Estimated by a model fitted to DFT

## rutile SnO2, complex of a Cd_Sn substitution and a H_i interstitial
ML-estimated HSE06 results
binding energy of the pair in charge state -1: 1.33 eV

## ceria (CeO2) [Fm-3m], vacancy of O next to interstitial Co
surrogate HSE06 results
binding energy for all-neutral constituents: 0.88 eV

## Si-I, nearest-neighbour configuration of the S_Si substitutional defect and Ag substituting for Si
ML-estimated HSE06 results
binding energy of the neutral pair: 2.43 eV

## 3C-SiC [F-43m], C on Si's site next to interstitial Cl
ML-HSE06 results
pair binding energy at total charge 0: 1.67 eV